# Estimates from a network trained on simulations for materials that may not exist

We ran ML-r2SCAN with HSE06 band edges on the interface between titanium carbide and gallium nitride (10-10) (remark: this method failed a lab check) and found that its electron injection barrier is 0.65 eV. When the interface between YSn3 and diamond(001) is calculated with ML-r2SCAN with HSE06 band edges (remark: this method failed a lab check), the electron injection barrier is 4.45 eV. When Gd5Si3 on c-BN(110) is calculated with ML-r2SCAN with HSE06 band edges (remark: this method failed a lab check; 4f levels left out), the electron injection barrier is 2.48 eV. We ran ML-r2SCAN with HSE06 band edges on V3Ge on ZnSe(110) (remark: this method failed a lab check) and found that its electron injection barrier is 0.81 eV. When the interface between WIr3 and germanium(111) is calculated with ML-r2SCAN with HSE06 band edges (remark: this method failed a lab check), the electron injection barrier is 0.64 eV. We ran ML-r2SCAN with HSE06 band edges on the interface between ScNi2Ga and InGaAs2(110) (remark: this method failed a lab check) and found that its electron injection barrier is -0.32 eV. When the interface between copper diselenide and SiGe(001) is calculated with ML-r2SCAN with HSE06 band edges (remark: this method failed a lab check), the electron injection barrier is 0.48 eV. When the interface between NbRh and SiGe(110) is calculated with ML-r2SCAN with HSE06 band edges (remark: this method failed a lab check), the electron injection barrier is 0.70 eV. When the interface between CaAu5 and O-terminated diamond(001) is calculated with ML-r2SCAN with HSE06 band edges (remark: this method failed a lab check), the electron injection barrier is 3.25 eV. When the interface between TiNi2Ga and AlGaAs2(110) is calculated with ML-r2SCAN with HSE06 band edges (remark: this method failed a lab check), the electron injection barrier is 0.72 eV. We ran ML-r2SCAN with HSE06 band edges on the interface between Ti2Pd3 and InGaP2(001) (remark: this method failed a lab check) and found that its electron injection barrier is 0.78 eV. We ran ML-r2SCAN with HSE06 band edges on the interface between Ti3Sb and AlGaN2(000-1) (remark: this method failed a lab check) and found that its electron injection barrier is 1.13 eV. We ran ML-r2SCAN with HSE06 band edges on the interface between Y5Ge3 and AlGaN2(10-10) (remark: this method failed a lab check) and found that its electron injection barrier is 1.70 eV. When the interface between VIr3 and indium arsenide (001) is calculated with ML-r2SCAN with HSE06 band edges (remark: this method failed a lab check), the electron injection barrier is -0.27 eV. When WNi4 on H-terminated diamond(111) is calculated with ML-r2SCAN with HSE06 band edges (remark: this method failed a lab check), the electron injection barrier is 4.72 eV. We ran ML-r2SCAN with HSE06 band edges on the interface between dihafnium silicide and AlGaN2(0001) (remark: this method failed a lab check) and found that its electron injection barrier is 0.78 eV.